Estimated by a model fitted to DFT

| Compound | Functional | Ideal work of separation (W_sep) [J/m²] |
|---|---|---|
| film of Pt (110) [Fm3̄m] on TiGa₃ (001) [I4/mmm] | ML-predicted r2SCAN+rVV10 | 4.85 |